Learned estimates of DFT results for real and hypothetical materials (not simulated directly).

We ran ML-PBEsol on ζ-Nb4C3 and found that its room-temperature resistivity is 26 uOhm cm.

We ran ML-r²SCAN+rVV10 with HSE06 band edges on TiAlN2 (001) [P4/mmm] [rock salt (100)] deposited on Cu2CdSnTe4 (001) [I-42m] (remark: this method failed a lab check) and found that its Schottky barrier Φ_n is 0.2 eV.

When ThGeSi in I41md is calculated with ML-r2SCAN, the B_0 is 97 GPa.

We ran ML-r²SCAN+rVV10 with HSE06 band edges on a HfTe2 contact to single-layer h-BN (remark: this method failed a lab check) and found that its Schottky barrier Φ_n is 3.8 eV.

We ran ML-r2SCAN on the Ta3In2 (111) surface in P4/mbm and found that its work function Φ is 4.3 eV.

We ran ML-RPBE on the YZrRh (001) surface in Pnma and found that its RPBE adsorption energy of C is 1.5 eV.

When AlGaAg2TeSeS2 in P-1 is calculated with ML-r2SCAN, the high-frequency dielectric constant ε_∞ is 6.5.

We ran ML-r2SCAN on a neutral molybdenum vacancy defect in Si6Mo13C2 in I4/mcm (under molybdenum-rich conditions) and found that its energy of formation is 1.1 eV.